crystal & space group & system & functional & remark & result \\
\hline
bilayer of NbOPd2 & - & - & ML-r2SCAN+rVV10 & this method failed a lab check & work of separation 0.447 J/m² \\
As2O2(SeO3) & Aem2 & point defect Vac(Se)⁰, Se-rich & ML-r2SCAN+rVV10 & - & formation energy 2.74 eV \\